Surrogate-model predictions

[estimated HSE06] wurtzite gallium mononitride, gallium interstitial next to an yttrium-for-gallium substitution (Ga_i–Y_Ga): pairing energy (> 0 is attractive) for (Y_Ga-Ga_i) (q = +1) formed from Y_Ga (q = 0) + Ga_i (q = +1) = 0.36 eV
[ML-estimated HSE06] diamond cubic Si (space group Fd-3m), Pd on Si's site next to Se on Si's site: pairing energy (> 0 is attractive) for (Pd_Si-Se_Si) (q = +2) formed from Pd_Si (q = 0) + Se_Si (q = +2) = 1.06 eV
[estimated HSE06] 4H-carborundum, tin-for-carbon substitution next to a boron-for-carbon substitution (Sn_C–B_C): pairing energy (> 0 is attractive) for neutral defects = 1.09 eV
[ML-estimated HSE06] hexagonal La2O3 (space group P-3m1), Sn on La's site next to a vacancy of O: pairing energy (> 0 is attractive) for neutral defects = 1.87 eV
[ML-predicted HSE06] HfO2 (space group Pca21), vacancy of O next to interstitial K: pairing energy (> 0 is attractive) for n-type limit, E_F = E_c = 1.23 eV
[ML-HSE06] cubic diindium trioxide, nickel-for-indium substitution next to a boron-for-indium substitution (Ni_In–B_In): pairing energy (> 0 is attractive) for Fermi level at the host's own trapped hole's level = 0.36 eV
[ML-predicted HSE06] hafnon (hafnium(IV) silicate), cobalt interstitial next to a zinc-for-hafnium substitution (Co_i–Zn_Hf): pairing energy (> 0 is attractive) for (Zn_Hf-Co_i) (q = +2) formed from Zn_Hf (q = 0) + Co_i (q = +2) = 2.4 eV
[ML-predicted HSE06] sapphire (aluminum(III) oxide), oxygen monovacancy next to an iron-for-aluminum substitution (V_O–Fe_Al): pairing energy (> 0 is attractive) for (Fe_Al-V_O) (q = 0) formed from Fe_Al (q = 0) + V_O (q = 0) = 1.69 eV
[surrogate HSE06] zinc-blende GaAs (space group F-43m), Mg on Ga's site next to Na on Ga's site: pairing energy (> 0 is attractive) for n-type limit, E_F = E_c = -0.6 eV
[estimated HSE06] cubic boron monoarsenide, manganese interstitial next to an aluminum-for-boron substitution (Mn_i–Al_B): pairing energy (> 0 is attractive) for (Al_B-Mn_i) (q = +1) formed from Al_B (q = 0) + Mn_i (q = +1) = 0.21 eV
[surrogate HSE06] beta-trisilicon tetranitride (space group P6_3/m), beryllium interstitial next to a carbon-for-nitrogen substitution (Be_i–C_N): pairing energy (> 0 is attractive) for (C_N-Be_i) (q = +1) formed from C_N (q = -1) + Be_i (q = +2) = 2.53 eV
[estimated HSE06] wurtzite zinc monoxide (space group P6_3mc), hydrogen interstitial next to a hafnium-for-zinc substitution (H_i–Hf_Zn): pairing energy (> 0 is attractive) for (Hf_Zn-H_i) (q = +1) formed from Hf_Zn (q = +2) + H_i (q = +1) + 2 e⁻ = -0.4 eV
[estimated HSE06] hexagonal germanium(IV) oxide, manganese interstitial next to a nitrogen-for-oxygen substitution (Mn_i–N_O): pairing energy (> 0 is attractive) for (N_O-Mn_i) (q = -1) formed from N_O (q = -1) + Mn_i (q = 0) = 0.69 eV
[ML-HSE06] beta-gallium sesquioxide (space group C2/m), strontium-for-gallium substitution next to a fluorine-for-oxygen substitution (Sr_Ga–F_O): pairing energy (> 0 is attractive) for (F_O-Sr_Ga) (q = +1) formed from F_O (q = +1) + Sr_Ga (q = 0) = 0.63 eV
[ML-HSE06] HfZrO4 (space group Pc), As on Zr's site next to interstitial Li, an ordered alloy: pairing energy (> 0 is attractive) for n-type limit, E_F = E_c = 0.57 eV
[ML-estimated HSE06] 2H-moly disulfide (space group P6_3/mmc), fluorine-for-sulfur substitution next to a carbon-for-molybdenum substitution (F_S–C_Mo): pairing energy (> 0 is attractive) for E_F = E_v + E_g/2 = 1.47 eV
[ML-estimated HSE06] zinc-blende SiGe, copper interstitial next to an arsenic-for-germanium substitution (Cu_i–As_Ge), ordered alloy structure: pairing energy (> 0 is attractive) for (As_Ge-Cu_i) (q = +2) formed from As_Ge (q = +1) + Cu_i (q = +1) = -0.27 eV
[ML-estimated HSE06] cubic Sc2O3 (space group Ia-3), Mg on Sc's site next to a vacancy of O: pairing energy (> 0 is attractive) for (Mg_Sc-V_O) (q = +1) formed from Mg_Sc (q = -1) + V_O (q = +2) = 0.94 eV
[estimated HSE06] alpha-quartz silicon(IV) oxide (space group P3_221), chromium interstitial next to a phosphorus-for-oxygen substitution (Cr_i–P_O): pairing energy (> 0 is attractive) for neutral defects = 2.96 eV
[surrogate HSE06] wurtzite AlN (space group P63mc), interstitial Co next to interstitial H: pairing energy (> 0 is attractive) for (Co_i-H_i) (q = +3) formed from Co_i (q = +2) + H_i (q = +1) = -1.02 eV
[surrogate HSE06] red copper oxide (space group Pn-3m), silicon-for-oxygen substitution next to a sodium-for-copper substitution (Si_O–Na_Cu): pairing energy (> 0 is attractive) for (Na_Cu-Si_O) (q = 0) formed from Na_Cu (q = 0) + Si_O (q = 0) = -0.36 eV
[ML-predicted HSE06] alpha-germanium, cobalt interstitial next to a substitutional antimony dopant (Co_i–Sb_Ge): pairing energy (> 0 is attractive) for neutral defects = -0.15 eV
[ML-predicted HSE06] rock-salt magnesium monoxide, potassium interstitial next to a nitrogen-for-oxygen substitution (K_i–N_O): pairing energy (> 0 is attractive) for (N_O-K_i) (q = 0) formed from N_O (q = -1) + K_i (q = +1) = 0.66 eV
[ML-estimated HSE06] cubic diamond (carbon), hydrogen interstitial next to the iron interstitial (H_i–Fe_i): pairing energy (> 0 is attractive) for neutral defects = 2.69 eV
[ML-predicted HSE06] zinc-blende indium monophosphide, molybdenum-for-indium substitution next to an iron-for-indium substitution (Mo_In–Fe_In): pairing energy (> 0 is attractive) for p-type limit, E_F = E_v = 0.14 eV
[ML-estimated HSE06] monoclinic zirconium(IV) oxide, titanium-for-zirconium substitution next to a lutetium-for-zirconium substitution (Ti_Zr–Lu_Zr): pairing energy (> 0 is attractive) for (Lu_Zr-Ti_Zr) (q = -2) formed from Lu_Zr (q = -1) + Ti_Zr (q = -1) = -0.13 eV
[surrogate HSE06] h-BN (space group P6_3/mmc), Cu substitutional on B neighboring a C interstitial defect: pairing energy (> 0 is attractive) for (Cu_B-C_i) (q = -2) formed from Cu_B (q = -2) + C_i (q = 0) = 1.25 eV
[estimated HSE06] tetragonal SrTiO3 (space group I4/mcm), Li on Ti's site next to S on O's site: pairing energy (> 0 is attractive) for (Li_Ti-S_O) (q = -3) formed from Li_Ti (q = -3) + S_O (q = 0) = 0.27 eV
[estimated HSE06] tungstenite (tungsten(IV) sulfide) (space group P6_3/mmc), nitrogen-for-sulfur substitution next to a lutetium-for-tungsten substitution (N_S–Lu_W): pairing energy (> 0 is attractive) for E_F = E_v + E_g/2 = -0.16 eV
[ML-HSE06] 2H-tungsten(IV) selenide (space group P6_3/mmc), titanium-for-tungsten substitution next to a lanthanum-for-tungsten substitution (Ti_W–La_W): pairing energy (> 0 is attractive) for (La_W-Ti_W) (q = -3) formed from La_W (q = -1) + Ti_W (q = -2) = -0.65 eV
[ML-estimated HSE06] rutile SnO2 (space group P42/mnm), N on O's site next to Te on O's site: pairing energy (> 0 is attractive) for (N_O-Te_O) (q = 0) formed from N_O (q = 0) + Te_O (q = 0) = 0.31 eV
[surrogate HSE06] cubic yttrium sesquioxide, beryllium interstitial next to a germanium-for-yttrium substitution (Be_i–Ge_Y): pairing energy (> 0 is attractive) for (Ge_Y-Be_i) (q = +3) formed from Ge_Y (q = +1) + Be_i (q = +2) = 0.28 eV